Machine-learning estimates, not calculations

[ML-estimated r²SCAN+rVV10] β-Ta2N (0001) on a trigonal IrGe4 (0001) substrate: work of interfacial separation = 4.33 J/m²